Estimates for ideal, clean interfaces

estimated r²SCAN+rVV10 gives CdP₂(100) [Pna2₁] covered by ZnAs(100) [Pbca] an ideal work of separation (W_sep) of 0.82 J/m². estimated r²SCAN+rVV10 gives Pnma NiSi(001) on I4/mmm Sr4As2O(101) (remark: this method failed a lab check: work of separation) an ideal work of separation (W_sep) of 1.31 J/m². estimated r²SCAN+rVV10 gives BaBr₂(100) [Pnma] covered by HfO₂(010) [Pbca] an ideal work of separation (W_sep) of 1.24 J/m². estimated r²SCAN+rVV10 predicts that P-3m1 ZrTe2(0001) on P6/mmm ThNi2(0001) has an ideal work of separation (W_sep) of 1.87 J/m². estimated r²SCAN+rVV10 predicts that Pnma SrZnO2(001) on I4/mmm Sm2O2Te(101) has an ideal work of separation (W_sep) of 1.23 J/m². estimated r²SCAN+rVV10 gives Pb(100) [Fm-3m] covered by Ba₃SnO(110) [Pm-3m] an ideal work of separation (W_sep) of 0.95 J/m². estimated r²SCAN+rVV10 predicts that Nb₂O₅(100) [C2/c] covered by BaI₂(101) [Pnma] has an ideal work of separation (W_sep) of 0.48 J/m². estimated r²SCAN+rVV10 predicts that Pm-3m K3OI(100) on Fm-3m BaF2(111) has an ideal work of separation (W_sep) of 0.55 J/m². estimated r²SCAN+rVV10 predicts that NaCl(100) [Fm-3m] covered by Nb₅Te₄(110) [I4/m] (remark: this method failed a lab check: work of separation) has an ideal work of separation (W_sep) of 0.19 J/m². estimated r²SCAN+rVV10 predicts that CdSe(100) [F-43m] covered by HoS(100) [Fm-3m] (remark: this method failed a lab check: work of separation) has an ideal work of separation (W_sep) of 0.94 J/m². estimated r²SCAN+rVV10 gives Hf₅Si₃(0001) [P6₃/mcm] covered by NiTe₂(0001) [P-3m1] an ideal work of separation (W_sep) of 2.58 J/m². estimated r²SCAN+rVV10 predicts that I41/amd MoB(001) on P41212 Ti5Si4(001) has an ideal work of separation (W_sep) of 3.96 J/m².